Estimates for ideal, clean interfaces

When CdZnTe2(001) [P-4m2] [zincblende (100)]/BaF2(110) [Fm-3m] is calculated with ML-estimated r²SCAN+rVV10, the work of separation is 0.47 J/m².
When Ce(001) in contact with BaWO4(001) is calculated with ML-estimated r²SCAN+rVV10 (remark: this method failed a lab check: a work of adhesion's change between two substrates), the work of separation is 1.03 J/m².
We ran ML-estimated r²SCAN+rVV10 on V(110) [Im-3m]/CdSe(0001)A [P6_3mc] (remark: this method failed a lab check: work of separation) and found that its work of separation is 2.48 J/m².
When CsPbF3(110) [Pm-3m]/Ba3P14(010) [P2_1/c] is calculated with ML-estimated r²SCAN+rVV10, the work of separation is 0.64 J/m².
When I4/mmm Pt2Si(100) on P21/c NdSe2(100) is calculated with ML-estimated r²SCAN+rVV10 (remark: this method failed a lab check: work of separation), the work of separation is 1.2 J/m².
We ran ML-estimated r²SCAN+rVV10 on Pm-3m HfRu(110) on Fm-3m CsF(100) (remark: this method failed a lab check: work of separation) and found that its work of separation is 0.84 J/m².
When Rh(110) [Fm-3m]/NdB3O6(10-1) [C2/c] is calculated with ML-estimated r²SCAN+rVV10 (remark: this method failed a lab check: work of separation), the work of separation is 1.16 J/m².
When CaBr2(110) [Pnnm]/BeO(11-20) [P6_3mc] is calculated with ML-estimated r²SCAN+rVV10, the work of separation is 0.29 J/m².
When SrPd2(100) [Fd-3m]/Nb3Sn(110) [Pm-3n] is calculated with ML-estimated r²SCAN+rVV10, the work of separation is 3.35 J/m².
When ZrTe(10-11) [P-6m2]/InI(010) [Cmcm] is calculated with ML-estimated r²SCAN+rVV10 (remark: this method failed a lab check: work of separation), the work of separation is 1.03 J/m².
When Sr3SnO(110) [Pm-3m]/Ta5Ge3(110) [I4/mcm] is calculated with ML-estimated r²SCAN+rVV10, the work of separation is 1.64 J/m².
When GeO2(101) [P4_2/mnm]/SiC(110) [F-43m] is calculated with ML-estimated r²SCAN+rVV10, the work of separation is 3.23 J/m².
When Pt3Si(11-1) [C2/m]/SeO2(100) [P4_2/mbc] is calculated with ML-estimated r²SCAN+rVV10 (remark: this method failed a lab check: work of separation), the work of separation is 0.73 J/m².
We ran ML-estimated r²SCAN+rVV10 on R-3m Sb2Te2Se(0001) on R-3m AgScO2(0001) and found that its work of separation is 0.93 J/m².
When I4/mmm NbGa3(001) on Pbam Bi2Al4O9(010) is calculated with ML-estimated r²SCAN+rVV10 (remark: this method failed a lab check: work of separation), the work of separation is 0.53 J/m².
We ran ML-estimated r²SCAN+rVV10 on MoP(10-10) [P-6m2]/La3TaO7(110) [Cmcm] (remark: this method failed a lab check: work of separation) and found that its work of separation is 1.34 J/m².
When HfH2(112) [I4/mmm]/TbTe(100) [Fm-3m] is calculated with ML-estimated r²SCAN+rVV10, the work of separation is 1.3 J/m².
We ran ML-estimated r²SCAN+rVV10 on P4/mmm TiAl(001) on Pmc21 AlInN2(100) [wurtzite (11-20)] (remark: this method failed a lab check: work of separation) and found that its work of separation is 3.67 J/m².
When Pnma NiGe(001) on P6/mmm LaZn5(10-10) is calculated with ML-estimated r²SCAN+rVV10, the work of separation is 2.74 J/m².
We ran ML-estimated r²SCAN+rVV10 on W(110) [Pm-3n]/Sc2C(0001) [P-3m1] and found that its work of separation is 3.25 J/m².
When HoRh(100) [Pm-3m]/W5Si3(110) [I4/mcm] is calculated with ML-estimated r²SCAN+rVV10, the work of separation is 4.58 J/m².
We ran ML-estimated r²SCAN+rVV10 on Ni(111) in contact with TiB(101) (remark: this method has passed no lab check, and failed one on pairs that react) and found that its work of separation is 4.03 J/m².
When Sc5Ge3(10-10) [P6_3/mcm]/LaOCl(001) [P4/nmm] is calculated with ML-estimated r²SCAN+rVV10 (remark: this method failed a lab check: work of separation), the work of separation is 0.8 J/m².
When YGe3(010) [Cmcm]/FeNi3(100) [Pm-3m] is calculated with ML-estimated r²SCAN+rVV10, the work of separation is 4.07 J/m².
We ran ML-estimated r²SCAN+rVV10 on NbO(100) [Pm-3m]/YCuO2(11-22) [P6_3/mmc] (remark: this method failed a lab check: work of separation) and found that its work of separation is 2.33 J/m².
We ran ML-estimated r²SCAN+rVV10 on PdCoO2(01-12) [R-3m]/Mg(10-10) [P6_3/mmc] and found that its work of separation is 2.47 J/m².
We ran ML-estimated r²SCAN+rVV10 on BeS(110) [F-43m]/LaYO3(001) [Pnma] and found that its work of separation is 1.69 J/m².
We ran ML-estimated r²SCAN+rVV10 on CuZn(110) in contact with VN(110) (remark: this method has passed no lab check, and failed one on pairs that react) and found that its work of separation is 2.73 J/m².
We ran ML-estimated r²SCAN+rVV10 on Ta2N(11-2-1) [P-31m]/CdS(110) [F-43m] (remark: this method failed a lab check: work of separation) and found that its work of separation is 2.04 J/m².
When Y2C3(110) [I-43d]/SrZrO3(110) [Pm-3m] is calculated with ML-estimated r²SCAN+rVV10 (remark: this method failed a lab check: work of separation), the work of separation is 1.84 J/m².
We ran ML-estimated r²SCAN+rVV10 on Rh(111) [Fm-3m]/Ti2AlC(0001) [P6_3/mmc] and found that its work of separation is 6.05 J/m².
We ran ML-estimated r²SCAN+rVV10 on LaRh(111) [Cmcm]/La2O3(01-11) [P-3m1] (remark: this method failed a lab check: work of separation) and found that its work of separation is 0.97 J/m².